Output of a DFT surrogate for real and hypothetical materials:

Within ML-r²SCAN, a crystalline Ga3AlN4 gate on a-HfO2 (remark: a learned potential made the glass; this method failed a lab check) is found to have an effective metal work function of 4.0 eV.